Q: What does ML-DFT-HSE06 give for C₁₂H₁₀N₂NiO₄ (C2/c)?
A: The estimated band gap is 3.86 eV.

Task: estimate the ML-HSE06 on a learned potential's paths result for silver diffusion via vacancies in AgTa₃O₈ (C2/c) (ion charge: 1, path: the easiest).
Answer: Em 1.23 eV